Estimates for ideal, clean interfaces

ML-r²SCAN+rVV10 predicts that the B13C2(0001)/Si2CN4(100) interface (remark: this method failed a lab check: work of separation) has an ideal work of separation of 2.6 J m-2.
ML-r²SCAN+rVV10 gives the RuAl(100)/NbRuSb(100) interface (remark: this method failed a lab check: work of separation) an ideal work of separation of 3.8 J m-2.
ML-r²SCAN+rVV10 predicts that the Pt2Ge3(100)/Bi2O2Te(103) interface (remark: this method failed a lab check: work of separation) has an ideal work of separation of 1.4 J m-2.
ML-r²SCAN+rVV10 predicts that the Ni3S2(10-11)/KLaTe2(0001) interface (remark: this method failed a lab check: work of separation) has an ideal work of separation of 0.3 J m-2.
ML-r²SCAN+rVV10 gives the Ir(110)/Pt3Si(10-1) interface an ideal work of separation of 4.4 J m-2.
ML-r²SCAN+rVV10 gives the YPd3(110)/YScO3(001) interface (remark: this method failed a lab check: work of separation) an ideal work of separation of 2.1 J m-2.
ML-r²SCAN+rVV10 gives F-43m ZnTe(100) on I-4 ZnGa2Te4(100) an ideal work of separation of 0.6 J m-2.
ML-r²SCAN+rVV10 predicts that the cubic La(111)/ZrIr3(111) interface has an ideal work of separation of 3.7 J m-2.
ML-r²SCAN+rVV10 predicts that the BaO-terminated BaTiO3(001)–AgMg(110) interface (remark: this method failed a lab check: a work of adhesion's change between two substrates) has an ideal work of separation of 0.6 J m-2.
ML-r²SCAN+rVV10 predicts that the Fe2B(001)/fcc Co(111) interface has an ideal work of separation of 4.9 J m-2.
ML-r²SCAN+rVV10 predicts that I4/mmm In(101) on Fd-3m MgAl2O4(111) (remark: this method failed a lab check: work of separation) has an ideal work of separation of 1.9 J m-2.
ML-r²SCAN+rVV10 gives the hexagonal NbN(10-11)/fcc Co(110) interface an ideal work of separation of 3.8 J m-2.